| Compound | Space group | System | Functional | Remark | Result |
|---|---|---|---|---|---|
| orthorhombic KNaTiF6 | Pnma, #62 | - | ML-r2SCAN | - | energy of formation -3.52 eV per atom |
| glassy Si-Sr-O-N (cation ratio Si:Sr = 62:38, N/(N+O) = 0.2) | - | - | ML-r²SCAN+rVV10 | a learned potential made the glass | Young's modulus 77 GPa |
| NiCu | P4/mmm | Ni migration by the interstitial mechanism, path: the easiest | ML-r²SCAN on a learned potential's paths | - | migration barrier 0.26 eV |
| rhombohedral Ta3GeB4 | R-3, #148 | - | ML-r2SCAN | - | resistivity at 300 K 23.1 μΩ cm |
| (102) tetragonal La2Zr2O5S2 surface | I4/mmm, #139 | from the bulk band edges | ML-HSE06 | - | ionization potential 5.44 eV |
| orthorhombic La2PdAs | Cmcm, #63 | - | ML-r2SCAN | - | resistivity at 300 K 72 μΩ cm |
| TaIrCuAl | F-43m | - | ML-r2SCAN | - | static permittivity 44.0 |
| trigonal ScSeCl | P3m1, #156 | - | ML-r²SCAN+rVV10 | - | hole mass 0.70 m_e |